Calculated results with some random noise added

crystal; symmetry; case; functional; remark; result
alpha-aluminium oxide; -; H–vacancy defect pair (H_i–V_O); approximate HSE06; -; complex binding energy for Fermi energy at the valence band edge (energy released on pairing) 0.19 eV
beta-gallia; -; C–Be defect pair (C_O–Be_Ga); approximate HSE06; "Be_Ga–C_O(+5) has rearranged away from the named sites; Be_Ga–C_O(+5) may not be converged"; complex binding energy for Fermi energy at mid-gap (energy released on pairing) 2.5 eV
diamond cubic Si; Fd-3m; Au on Si's site next to interstitial O; approximate HSE06; -; complex binding energy for neutral defects (energy released on pairing) 0.76 eV
zinc-blende SiGe; -; vacancy–B defect pair (V_Ge–B_Ge), an ordered alloy; approximate HSE06; "B_Ge–v_Ge(0) can rearrange into a lower defect; v_Ge(0) can rearrange into a lower defect"; complex binding energy for neutral defects (energy released on pairing) 0.97 eV
monoclinic hafnium dioxide; P21/c; O–Zr defect pair (O_i–Zr_Hf); approximate HSE06; -; complex binding energy for Fermi energy at the conduction band edge (energy released on pairing) 0.04 eV
monoclinic zirconium oxide; -; Ta–Al defect pair (Ta_Zr–Al_Zr); approximate HSE06; "the host may rearrange around Al_Zr–Ta_Zr(+2); the host may rearrange around Al_Zr(+1)"; complex binding energy for Al_Zr (q = +1) + Ta_Zr (q = +1) → (Al_Zr-Ta_Zr) (q = +2) (energy released on pairing) 0.2 eV
diamond-cubic Ge; Fd-3m; B on Ge's site next to interstitial H; approximate HSE06; -; complex binding energy for B_Ge (q = -1) + H_i (q = +1) → (B_Ge-H_i) (q = 0) (energy released on pairing) 1.01 eV
4H-carborundum; -; vacancy–Cl defect pair (V_Si–Cl_C); approximate HSE06; v_Si can rearrange into a lower defect; complex binding energy for Cl_C (q = +1) + V_Si (q = -1) → (Cl_C-V_Si) (q = 0) (energy released on pairing) 5.9 eV
cubic gallium monoarsenide; -; Si–Si defect pair (Si_Ga–Si_Ga); approximate HSE06; -; complex binding energy for Fermi energy at mid-gap (energy released on pairing) -0.17 eV
wurtzite gallium mononitride; -; Sn–Sc defect pair (Sn_Ga–Sc_Ga); approximate HSE06; -; complex binding energy for Fermi energy at mid-gap (energy released on pairing) -0.17 eV
zircon-type hafnium(IV) silicate; -; P–B defect pair (P_Si–B_Si); approximate HSE06; -; complex binding energy for B_Si (q = -1) + P_Si (q = -1) → (B_Si-P_Si) (q = -2) (energy released on pairing) -0.56 eV